Surrogate-model predictions (not simulated directly)

Formula, Space group, Functional, Remark, Predicted band gap [eV]
SrNd3CdGa2Te8, P-1, ML-DFT-PBEsol, 4f levels left out, 0.00